Formula & Method & Remark & Ideal work of separation (W_sep) [J m⁻²] \\
\hline
orthorhombic LaYO₃(110) grown on rhombohedral BaSiF₆(101̄0) & ML-r2SCAN+rVV10 & this method failed a lab check & 0.78 \\
orthorhombic CuSe₂(001) grown on cubic SrTe(100) & ML-r2SCAN+rVV10 & this method failed a lab check & 0.47 \\
cubic Sc₃InN(111) grown on cubic BP(111)B & ML-r2SCAN+rVV10 & this method failed a lab check & 3.46 \\
hexagonal YSi₂(101̄0) grown on antifluorite Ir₂P(100) & ML-r2SCAN+rVV10 & this method failed a lab check & 5.44 \\
hexagonal TaB₂(101̄1) grown on C49 HfGe₂(010), coincidence cell 4 & ML-r2SCAN+rVV10 & this method failed a lab check & 2.68 \\
orthorhombic PdGe(011) grown on hexagonal WSe₂(0001) & ML-r2SCAN+rVV10 & this method failed a lab check & 0.42 \\
tetragonal CdGeAs₂(101) grown on hexagonal InGaO₃(0001), coincidence cell 2 & ML-r2SCAN+rVV10 & this method failed a lab check & 0.73 \\
t-HfO₂(100) grown on cubic CsPbCl₃(100) & ML-r2SCAN+rVV10 & this method failed a lab check & 0.89 \\
I-42d ZnGeAs2(110) on P-3m1 MgCl2(0001) & ML-r2SCAN+rVV10 & this method failed a lab check & 0.18 \\
Imma Zn2SnO4(100) [spinel (110)] on Cmcm CaTi2O4(001) & ML-r2SCAN+rVV10 & this method failed a lab check & 2.56 \\
cubic VH₂(111) grown on cubic Si(110), coincidence cell 4 & ML-r2SCAN+rVV10 & this method failed a lab check & 1.83 \\
Cmcm Hf3AlN(010) on F-43m InSb(100) & ML-r2SCAN+rVV10 & this method failed a lab check & 2.95 \\
Fm-3m CeO2(111) on Cmce Bi2TeO6(111) & ML-r2SCAN+rVV10 & this method failed a lab check & 1.27 \\
Cmc21 MoP2(010) on R-3 BiI3(01-12) & ML-r2SCAN+rVV10 & this method failed a lab check & 0.41 \\
rhombohedral Bi₂Te₂S(0001) grown on hexagonal CaAgAs(101̄0) & ML-r2SCAN+rVV10 & this method failed a lab check & 0.68 \\
Fm-3m PbSe(100) on P63mc GaN(11-20) & ML-r2SCAN+rVV10 & this method failed a lab check & 0.90 \\